Estimated by a model fitted to DFT

A Fe interstitial defect adjacent to a S substitutional in Si-I was studied in ML-predicted HSE06, where its pair binding energy for neutral defects (positive means attraction) equals 0.96 eV.

Within surrogate HSE06, a Co interstitial defect adjacent to a Sn-for-In substitution in CuAu-I ordered In$_{0.5}$Ga$_{0.5}$As (ordered alloy) is found to have a pair binding energy for Sn$_{\mathrm{In}}^{1+}$ + Co$_{\mathrm{i}}^{1+}$ -> (Sn$_{\mathrm{In}}$-Co$_{\mathrm{i}}$)$^{2+}$ (positive means attraction) of -0.34 eV.

An O interstitial defect adjacent to a Ca-for-Al substitution in wurtzite AlN (space group P6$_{3}$mc, #186) was studied in ML-HSE06, where its pair binding energy for Ca$_{\mathrm{Al}}^{1-}$ + O$_{\mathrm{i}}^{0}$ -> (Ca$_{\mathrm{Al}}$-O$_{\mathrm{i}}$)$^{1-}$ (positive means attraction) equals 0.63 eV.

Ta on Hf's site next to interstitial Li in monoclinic HfO2 (space group P21/c) was studied in ML-predicted HSE06, where its pair binding energy for Ta$_{\mathrm{Hf}}^{1-}$ + Li$_{\mathrm{i}}^{0}$ -> (Ta$_{\mathrm{Hf}}$-Li$_{\mathrm{i}}$)$^{1-}$ (positive means attraction) equals 0.42 eV.

Within ML-estimated HSE06, a Ga-for-Ge substitution adjacent to a B-for-Si substitution in zinc-blende Si$_{0.5}$Ge$_{0.5}$ (ordered alloy) is found to have a pair binding energy for E$_{F}$ at midgap (positive means attraction) of -0.5 eV.

A Na interstitial defect adjacent to a Ti-for-Mo substitution in 2H-MoS$_{2}$ (space group P6$_{3}$/mmc, #194) was studied in ML-estimated HSE06, where its pair binding energy for Ti$_{\mathrm{Mo}}^{1-}$ + Na$_{\mathrm{i}}^{1+}$ -> (Ti$_{\mathrm{Mo}}$-Na$_{\mathrm{i}}$)$^{0}$ (positive means attraction) equals 0.5 eV.

S on O's site next to Sn on In's site in InGaZnO4 (space group P2/m) (an ordered alloy) was studied in estimated HSE06, where its pair binding energy for neutral defects (positive means attraction) equals -0.12 eV.

A F interstitial defect adjacent to a Ga-for-O substitution in zincite (ZnO) was studied in ML-estimated HSE06, where its pair binding energy for neutral defects (positive means attraction) equals 3.41 eV.